{"formula": "amorphous As74Sc15Mg11 oxide", "xc": "an ML model of a learned potential", "mass density [g/cm3]": 3.57}
{"formula": "amorphous Si41Al31Y28 oxynitride with 15% N", "xc": "an ML model of a learned potential", "mass density [g/cm3]": 3.48}
{"formula": "S53Sb27Ge20 glass", "xc": "an ML model of a learned potential", "mass density [g/cm3]": 3.82}
{"formula": "amorphous Mg53Sb36Ta11 oxynitride with 35% N", "xc": "an ML model of a learned potential", "mass density [g/cm3]": 4.87}
{"formula": "Si0.7Y0.3O1.54N0.21 glass", "xc": "an ML model of a learned potential", "mass density [g/cm3]": 3.27}
{"formula": "As30Te70 glass", "xc": "an ML model of a learned potential", "mass density [g/cm3]": 5.57}
{"formula": "Se68S23As9 glass", "xc": "an ML model of a learned potential", "mass density [g/cm3]": 3.63}
{"formula": "amorphous Ta94Sc6 oxide", "xc": "an ML model of a learned potential", "mass density [g/cm3]": 6.09}
{"formula": "amorphous Ge35Ga7S44Te14", "xc": "an ML model of a learned potential", "mass density [g/cm3]": 3.84}
{"formula": "amorphous Si70Y16Ti8Al6 oxide", "xc": "an ML model of a learned potential", "mass density [g/cm3]": 2.72}
{"formula": "TeO2-SrO-Y2O3 glass (molar ratio 78.3:15.9:5.8)", "xc": "an ML model of a learned potential", "mass density [g/cm3]": 4.70}
{"formula": "Se73Ga16Si11 glass", "xc": "an ML model of a learned potential", "mass density [g/cm3]": 3.95}